Estimates for ideal, clean interfaces

formula & method & remark & interface separation energy [J/m^2] \\
\hline
TmMg(100) deposited on Ni3Sn4(100) & surrogate r2SCAN+rVV10 & - & 3.42 \\
PaN(111) deposited on MgMoN2(0001) & surrogate r2SCAN+rVV10 & this method failed a lab check: work of separation & 2.13 \\
CuS(0001) deposited on Pd2B(110) & surrogate r2SCAN+rVV10 & - & 1.65 \\
Ti3Al(0001) deposited on MgTe2(100) & surrogate r2SCAN+rVV10 & this method failed a lab check: work of separation & 2.2 \\